Approximate values: calculated results with some random noise added.

Entry for S substituting for Ge or Si at the Si$_{0.75}$Ge$_{0.25}$/Si(001) heterointerface (1.69×10¹⁴/cm²) (remark: the alloy is an ordered stand-in): approximate HSE06 dopant energy difference (Si$_{0.75}$Ge$_{0.25}$ interior minus Si interior) = about -0.12 eV.
Q: What is the approximate HSE06 site-energy difference ΔE (In$_{0.25}$Ga$_{0.75}$As interior − GaAs interior) for C substituting for As at the In$_{0.25}$Ga$_{0.75}$As/GaAs(001) heterointerface (1.56×10¹⁴/cm²)? A: -0.2 eV.
For the Ge/Si(111) heterojunction with Be on an interfacial Ge or Si site (1.95×10¹⁴/cm²), the impurity energy in bulk germanium relative to bulk silicon expected from approximate HSE06 is about -1.39 eV.
The approximate HSE06 data give the E(solute in Si) − E(solute in Si$_{0.75}$Ge$_{0.25}$) for Sb in place of Ge or Si at the interface of Si on Si0.75Ge0.25(001) (1.66×10¹⁴ per cm²) (remark: the alloy is an ordered stand-in) as 0.03 eV.
The approximate HSE06 value of the site-energy difference ΔE (In$_{0.5}$Ga$_{0.5}$P interior − GaAs interior) for substitutional B on the Ga or In site at the In$_{0.5}$Ga$_{0.5}$P/GaAs(001) heterointerface (1.56×10¹⁴/cm²) is 0.0 eV.
This section concerns S substituting for Ge or Si at the Si$_{0.5}$Ge$_{0.5}$/Si(110) heterointerface (1.19×10¹⁴/cm²) (remark: the alloy is an ordered stand-in), whose dopant energy difference (Si$_{0.5}$Ge$_{0.5}$ interior minus Si interior) in approximate HSE06 is 0.00 eV.
The approximate HSE06 data give the site-energy difference ΔE (Al$_{0.5}$Ga$_{0.5}$As interior − GaAs interior) for substitutional B on the Al or Ga site at the Al$_{0.5}$Ga$_{0.5}$As/GaAs(001) heterointerface (1.56×10¹⁴/cm²) as 0.0 eV.
